Surrogate-model predictions

Crystal, Space group, Case, Functional, Remark, Result
HfZrO4, Pc, "one Ca atom in place of a host Zr atom with the Sc-on-Hf substitution as its nearest neighbour, an ordered alloy", ML-predicted HSE06, -, binding energy of the pair in charge state 0 0.76 eV
Al2O3, -, "Pd_i, q = +3, corundum", surrogate r2SCAN, -, long-range migration barrier 3.26 eV
zinc-blende GaAs, -, Se on As's site next to interstitial K, ML-predicted HSE06, -, charge-neutral pair binding energy -0.07 eV
bixbyite In2O3, -, Be on In's site next to interstitial K, surrogate HSE06, -, E_B (neutral) 2.43 eV
baddeleyite-type HfO2, -, copper replacing a hafnium atom paired with a V_O vacancy, ML-HSE06, -, binding energy at E_F = mid-gap 2.6 eV
rock-salt MgO, -, In on Mg's site next to interstitial H, ML-predicted HSE06, -, energy released by the reaction In_Mg(0) + H_i(-1) → In_Mg–H_i(-1) 0.44 eV
hafnon (HfSiO4), -, Cl occupying one O site as a nearest neighbour of a single Mg atom replacing Si, estimated HSE06, shallow levels aren't counted, transition level above valence band (0/-1) 1.51 eV
orthorhombic Si2N2O, -, Sn occupying one Si site next to a single F interstitial, estimated HSE06, -, binding energy of the pair in charge state -3 -0.44 eV